crystal	functional	remark	Young's modulus [GPa]
Se-Te-Sb-As glass (30 at.% Te, 11 at.% Sb and 4 at.% As, balance Se)	ML-r2SCAN+rVV10	a learned potential made the glass	17.1
Sb-Se-In glass (27 at.% Se and 23 at.% In, balance Sb)	ML-r2SCAN+rVV10	a learned potential made the glass	34.3